Surrogate-model predictions

With ML-r2SCAN+rVV10, we obtain for V2MoO8(010) covered by cubic C(110) an interface separation energy of 1.8 J m-2.